Surrogate-model predictions

Q: What does ML-estimated HSE06 give for the Se_{O}-F_{i} associate in monoclinic HfO2?
A: The binding energy (positive if they attract) (Se_O(0) + F_i(-1) → Se_O–F_i(-1)) is 0.52 eV.